Estimated by a model fitted to DFT

{"compound": "Ti2O(01-11) deposited on Pb(111)", "method": "estimated r2SCAN+rVV10", "work per unit area to separate the interface into two free surfaces [J/m^2]": 1.72}
{"compound": "Ta2Ni(101) deposited on SiO2(001) [P4_12_12]", "method": "estimated r2SCAN+rVV10", "remark": "this method failed a lab check: work of separation", "work per unit area to separate the interface into two free surfaces [J/m^2]": 2.92}
{"compound": "MnPt(101) deposited on Ir4Si5(001)", "method": "estimated r2SCAN+rVV10", "work per unit area to separate the interface into two free surfaces [J/m^2]": 3.03}
{"compound": "Hf(0001) deposited on La10Si8O3(10-10)", "method": "estimated r2SCAN+rVV10", "work per unit area to separate the interface into two free surfaces [J/m^2]": 2.72}
{"compound": "SrTiO3(110) deposited on La2Zr2O7(110)", "method": "estimated r2SCAN+rVV10", "work per unit area to separate the interface into two free surfaces [J/m^2]": 1.1}
{"compound": "MgPd(100) deposited on hexagonal GaN(10-10)", "method": "estimated r2SCAN+rVV10", "remark": "this method failed a lab check: work of separation", "work per unit area to separate the interface into two free surfaces [J/m^2]": 2.07}
{"compound": "TiAl3(112) deposited on Pd3B(001)", "method": "estimated r2SCAN+rVV10", "work per unit area to separate the interface into two free surfaces [J/m^2]": 3.62}
{"compound": "PdCu3(110) deposited on LuIr2(110)", "method": "estimated r2SCAN+rVV10", "work per unit area to separate the interface into two free surfaces [J/m^2]": 4.39}
{"compound": "Ni2In3(10-10) deposited on PtGe2(010)", "method": "estimated r2SCAN+rVV10", "work per unit area to separate the interface into two free surfaces [J/m^2]": 2.2}
{"compound": "Fm-3m MgS(100) on P63/mmc SrCuAs(10-10)", "method": "estimated r2SCAN+rVV10", "work per unit area to separate the interface into two free surfaces [J/m^2]": 0.66}
{"compound": "PdHg(111) deposited on RuSb2(110)", "method": "estimated r2SCAN+rVV10", "remark": "this method failed a lab check: work of separation", "work per unit area to separate the interface into two free surfaces [J/m^2]": 1.91}
{"compound": "Nb6C5(11-1) deposited on Tl(0001)", "method": "estimated r2SCAN+rVV10", "work per unit area to separate the interface into two free surfaces [J/m^2]": 1.87}
{"compound": "Re(10-10) deposited on PbCl2(100)", "method": "estimated r2SCAN+rVV10", "remark": "this method failed a lab check: work of separation", "work per unit area to separate the interface into two free surfaces [J/m^2]": 1.31}
{"compound": "Cmcm FeAl6(111) on P3221 SiO2(10-11)", "method": "estimated r2SCAN+rVV10", "remark": "this method failed a lab check: work of separation", "work per unit area to separate the interface into two free surfaces [J/m^2]": 2.09}
{"compound": "V(100) deposited on RbN3(001)", "method": "estimated r2SCAN+rVV10", "remark": "this method failed a lab check: work of separation", "work per unit area to separate the interface into two free surfaces [J/m^2]": 1.89}
{"compound": "TbZn(110) deposited on TaTe2(20-1)", "method": "estimated r2SCAN+rVV10", "work per unit area to separate the interface into two free surfaces [J/m^2]": 1.44}
{"compound": "PtSn(10-10) deposited on MgV2O6(10-1)", "method": "estimated r2SCAN+rVV10", "remark": "this method failed a lab check: work of separation", "work per unit area to separate the interface into two free surfaces [J/m^2]": 0.6}
{"compound": "Pm-3m YMg(100) on Fm-3m CaF2(110)", "method": "estimated r2SCAN+rVV10", "remark": "this method failed a lab check: work of separation", "work per unit area to separate the interface into two free surfaces [J/m^2]": 1.2}
{"compound": "In(101) on a NbB(111) substrate", "method": "estimated r2SCAN+rVV10", "remark": "this method has passed no lab check, and failed one on pairs that react", "reversible work per unit area to separate the interface into two free surfaces [J/m^2]": 2.33}
{"compound": "Ca2Si(001) deposited on BaCl2(001)", "method": "estimated r2SCAN+rVV10", "work per unit area to separate the interface into two free surfaces [J/m^2]": 0.99}
{"compound": "CoSi(111) deposited on HoHg(111)", "method": "estimated r2SCAN+rVV10", "work per unit area to separate the interface into two free surfaces [J/m^2]": 3.28}
{"compound": "TaTe2(20-1) deposited on ZnO(0001)A", "method": "estimated r2SCAN+rVV10", "remark": "this method failed a lab check: work of separation", "work per unit area to separate the interface into two free surfaces [J/m^2]": 0.71}
{"compound": "Li(110) deposited on BaAg2(011)", "method": "estimated r2SCAN+rVV10", "work per unit area to separate the interface into two free surfaces [J/m^2]": 0.95}
{"compound": "Os(0001) on a SrVO3(110) substrate", "method": "estimated r2SCAN+rVV10", "remark": "this method has passed no lab check, and failed one on pairs that react", "reversible work per unit area to separate the interface into two free surfaces [J/m^2]": 1.42}
{"compound": "Zr3Si(110) deposited on Cs(110)", "method": "estimated r2SCAN+rVV10", "work per unit area to separate the interface into two free surfaces [J/m^2]": 0.81}
{"compound": "W2C(101) deposited on Ti2GaC(0001)", "method": "estimated r2SCAN+rVV10", "work per unit area to separate the interface into two free surfaces [J/m^2]": 4.8}
{"compound": "Mo(110) deposited on MoP2(021)", "method": "estimated r2SCAN+rVV10", "work per unit area to separate the interface into two free surfaces [J/m^2]": 3.73}
{"compound": "Au(111) deposited on SrY2O4(001)", "method": "estimated r2SCAN+rVV10", "remark": "this method failed a lab check: work of separation", "work per unit area to separate the interface into two free surfaces [J/m^2]": 1.01}
{"compound": "P-3m1 BaMg2Sb2(0001) on F-43m GaSb(110)", "method": "estimated r2SCAN+rVV10", "work per unit area to separate the interface into two free surfaces [J/m^2]": 0.56}
{"compound": "P2O5(100) deposited on PbS(110)", "method": "estimated r2SCAN+rVV10", "work per unit area to separate the interface into two free surfaces [J/m^2]": 0.21}
{"compound": "LaGa2(0001) deposited on YB2(11-20)", "method": "estimated r2SCAN+rVV10", "work per unit area to separate the interface into two free surfaces [J/m^2]": 2.59}
{"compound": "Ti2GaN(0001) deposited on TlF3(101)", "method": "estimated r2SCAN+rVV10", "remark": "this method failed a lab check: work of separation", "work per unit area to separate the interface into two free surfaces [J/m^2]": 8.9}